Estimates from a network trained on simulations (not first-principles results):

- monoclinic ordered K₀.₅Rb₀.₅LiPdF₆ (Cm): ML-DFT-HSE06 predicted band gap with spin-orbit coupling 3.98 eV
- hexagonal Sc₈Rh (P6̄2m): ML-DFT-r2SCAN predicted band gap with spin-orbit coupling 0.01 eV
- tetragonal La₂Pd₃AuSb₄ (P4̄m2): ML-DFT-r2SCAN predicted band gap with spin-orbit coupling 0.00 eV
- BaLaHgSn (F-43m): ML-DFT-HSE06 predicted band gap with spin-orbit coupling 0.00 eV